Surrogate-model predictions for real and hypothetical materials:

a-Al₀.₅Hf₀.₅O₁.₀₇N₀.₄₆ on a 4H-SiC substrate by ML-r2SCAN with hybrid band edges (remark: a learned potential made the glass; this method failed a lab check) -> electron tunneling barrier 0.5 eV
a-LaO₀.₃₃N₀.₇₈ on a GaN substrate by ML-r2SCAN with hybrid band edges (remark: a learned potential made the glass; this method failed a lab check) -> electron tunneling barrier 0.1 eV
amorphous Sc0.7Ta0.3O1.8 on 4H-SiC by ML-r2SCAN with hybrid band edges (remark: a learned potential made the glass; this method failed a lab check) -> electron tunneling barrier 0.5 eV
a-Nd₀.₅Zr₀.₅O₁.₅N₀.₁₇ on a monolayer MoTe₂ substrate by ML-r2SCAN with hybrid band edges (remark: a learned potential made the glass; this method failed a lab check; 4f levels left out) -> electron tunneling barrier 2.5 eV
a-Hf₀.₈Si₀.₂O₁.₄₅N₀.₃₆ on a SiGe substrate by ML-r2SCAN with hybrid band edges (remark: a learned potential made the glass; this method failed a lab check) -> electron tunneling barrier 1.8 eV
amorphous Lu0.7Ti0.3O1.65 on 3C-SiC by ML-r2SCAN with hybrid band edges (remark: a learned potential made the glass; this method failed a lab check) -> electron tunneling barrier 2.3 eV
a-Hf₀.₆In₀.₄O₁.₅₄N₀.₁₇ on a SiGe substrate by ML-r2SCAN with hybrid band edges (remark: a learned potential made the glass; this method failed a lab check) -> electron tunneling barrier 0.5 eV
a-Hf₂Ta₂O₉ on a Si substrate by ML-r2SCAN with hybrid band edges (remark: a learned potential made the glass; this method failed a lab check) -> electron tunneling barrier 0.9 eV
a-Sr₀.₇Al₀.₃O₁.₁₅ on a monolayer WSe₂ substrate by ML-r2SCAN with hybrid band edges (remark: a learned potential made the glass; this method failed a lab check) -> electron tunneling barrier 2.8 eV
amorphous Sc0.9Sr0.1O1.45 on SiGe by ML-r2SCAN with hybrid band edges (remark: a learned potential made the glass; this method failed a lab check) -> electron tunneling barrier 2.1 eV
a-Y₀.₆B₀.₄O₁.₅ on a monolayer MoSe₂ substrate by ML-r2SCAN with hybrid band edges (remark: a learned potential made the glass; this method failed a lab check) -> electron tunneling barrier 2.9 eV
a-Al₀.₆Zn₀.₄O₁.₃ on a GaSb substrate by ML-r2SCAN with hybrid band edges (remark: a learned potential made the glass; this method failed a lab check) -> electron tunneling barrier 1.2 eV
a-Ge₀.₈Al₀.₂O₁.₉ on a Ge substrate by ML-r2SCAN with hybrid band edges (remark: a learned potential made the glass; this method failed a lab check) -> electron tunneling barrier 1.6 eV
a-ScYO₃ on a monolayer WSe₂ substrate by ML-r2SCAN with hybrid band edges (remark: a learned potential made the glass; this method failed a lab check) -> electron tunneling barrier 2.6 eV
a-Hf₀.₉La₀.₁O₁.₉₅ on a 3C-SiC substrate by ML-r2SCAN with hybrid band edges (remark: a learned potential made the glass; this method failed a lab check) -> electron tunneling barrier 2.5 eV
a-MgSiO₃ on an InSb substrate by ML-r2SCAN with hybrid band edges (remark: a learned potential made the glass; this method failed a lab check) -> electron tunneling barrier 4.0 eV
a-Hf₀.₆Si₀.₄O₂ on a GaN substrate by ML-r2SCAN with hybrid band edges (remark: a learned potential made the glass; this method failed a lab check) -> electron tunneling barrier 2.7 eV
a-Ga₀.₉La₀.₁O₁.₅ on a GaN substrate by ML-r2SCAN with hybrid band edges (remark: a learned potential made the glass; this method failed a lab check) -> electron tunneling barrier 0.6 eV
a-La₀.₇Si₀.₃O₁.₆₅ on an InGaAs₂ substrate by ML-r2SCAN with hybrid band edges (remark: a learned potential made the glass; this method failed a lab check) -> electron tunneling barrier 3.3 eV
amorphous Zn0.6Al0.4O0.87N0.22 on GaN by ML-r2SCAN with hybrid band edges (remark: a learned potential made the glass; this method failed a lab check) -> electron tunneling barrier 0.4 eV
a-Si₀.₉Al₀.₁O₁.₉₅ on a monolayer MoS₂ substrate by ML-r2SCAN with hybrid band edges (remark: a learned potential made the glass; this method failed a lab check) -> electron tunneling barrier 3.1 eV
amorphous Al0.8Er0.2O1.5 on SiGe by ML-r2SCAN with hybrid band edges (remark: a learned potential made the glass; this method failed a lab check; 4f levels left out) -> electron tunneling barrier 2.2 eV
a-Al₀.₅Ba₀.₅O₁.₇₁N₀.₁₉ on a monolayer MoSe₂ substrate by ML-r2SCAN with hybrid band edges (remark: a learned potential made the glass; this method failed a lab check) -> electron tunneling barrier 2.8 eV
a-Si₀.₈Al₀.₂N₁.₂₇ on a 4H-SiC substrate by ML-r2SCAN with hybrid band edges (remark: a learned potential made the glass; this method failed a lab check) -> electron tunneling barrier 1.2 eV
a-Tb₀.₇P₀.₃O₁.₁N₀.₄₇ on a 4H-SiC substrate by ML-r2SCAN with hybrid band edges (remark: a learned potential made the glass; this method failed a lab check; 4f levels left out) -> electron tunneling barrier 1.0 eV
a-Lu₀.₈Sr₀.₂O₁.₄ on a 4H-SiC substrate by ML-r2SCAN with hybrid band edges (remark: a learned potential made the glass; this method failed a lab check) -> electron tunneling barrier -0.1 eV
amorphous Sc0.8Zr0.2O1.6 on monolayer WS2 by ML-r2SCAN with hybrid band edges (remark: a learned potential made the glass; this method failed a lab check) -> electron tunneling barrier 2.2 eV
a-Ti₀.₇Hf₀.₃O₂ on a Si substrate by ML-r2SCAN with hybrid band edges (remark: a learned potential made the glass; this method failed a lab check) -> electron tunneling barrier 0.3 eV
a-Y₀.₉Hf₀.₁O₁.₅₅ on a GaSb substrate by ML-r2SCAN with hybrid band edges, after melting in r2SCAN (remark: this method failed a lab check) -> electron tunneling barrier 2.1 eV
a-Be₀.₆La₀.₄O₁.₂ on an InGaAs₂ substrate by ML-r2SCAN with hybrid band edges (remark: a learned potential made the glass; this method failed a lab check) -> electron tunneling barrier 3.2 eV
amorphous Sr0.6Ti0.4O1.02N0.25 on 4H-SiC by ML-r2SCAN with hybrid band edges (remark: a learned potential made the glass; this method failed a lab check) -> electron tunneling barrier 0.0 eV
a-Ta₀.₉Ge₀.₁O₂.₄₅ on a 4H-SiC substrate by ML-r2SCAN with hybrid band edges (remark: a learned potential made the glass; this method failed a lab check) -> electron tunneling barrier 0.4 eV